The numbers that follow are not calculations or measurements: all are machine-learned estimates of what the specified method would give. Some random noise has been added.

With ML-predicted HSE06, the binding energy of the added interstitial for the defect in diamond cubic Si (Fd-3m) made by adding a single Hf interstitial to a complex of one vacancy and three Te on adjoining lattice sites (remark: all defects neutral) is 1.50 eV.
As for a monovacancy with two S and two In substituted in its first shell in diamond-cubic germanium (Fd-3m, cubic), the total neutral-cluster binding energy with ML-predicted HSE06 comes out at 5.9 eV.
The ML-predicted HSE06 capture energy (drop in energy on adding one neutral interstitial to the neutral cluster) for vanadium at an interstitial site bound to a complex of one vacancy and three Sb on adjoining lattice sites in silicon-I is about 2.10 eV.
According to ML-predicted HSE06, the complex binding energy (neutral pair from neutral constituents, positive = bound) for Bi on Ge's site next to O on Ge's site in diamond-cubic Ge (Fd-3m) equals 1.23 eV.
With the ML-predicted HSE06 functional, the neutral-interstitial binding energy for the Zn interstitial held at a monovacancy with two S substituted in its first shell in diamond-cubic germanium works out to 3.37 eV.
The ML-predicted HSE06 prediction for the binding energy of the complex (neutral pair from neutral constituents, energy released on pairing) of Pt_i-Ni_Ge in zinc-blende Si0.5Ge0.5 (ordered alloy structure) is 1.2 eV.
Here the pairing energy (neutral defects, positive = bound) for the Co_i-Mn_i associate in Si is given by ML-predicted HSE06 as about 1.37 eV.
Property: binding energy (positive if they attract) (between neutral defects); system: O on Ge's site next to interstitial Ti in diamond-cubic Ge (Fd-3m); ML-predicted HSE06 value: 3.1 eV.
When the complex formed when Pd at an interstitial site joins the dopant-decorated vacancy Al3V in diamond cubic Si (Fd-3m) is treated with ML-predicted HSE06, the interstitial binding energy (relative to the existing neutral cluster and a distant neutral interstitial, positive if bound) is 2.7 eV.
For diamond cubic Si (Fd-3m) containing one vanadium atom in an interstitial position attached to a vacancy whose nearest neighbours include four Sn, the neutral-interstitial binding energy expected from ML-predicted HSE06 is about 1.84 eV.
According to ML-predicted HSE06, the binding energy of the complex (neutral defects, > 0 is attractive) for the complex formed by interstitial Co and interstitial Sc in diamond cubic elemental silicon equals 1.4 eV.
